Values estimated by a neural network for real and hypothetical materials (not calculations):

ML-r2SCAN with HSE06 band edges run on CAsOF7 (No. 2), B_C center (remark: further charges may be stable) finished: transition level above valence band (0/-1) = 3.7 eV